Estimates, from a fitted model

Ba3InYO6    ML-estimated elastic constant C33    320 GPa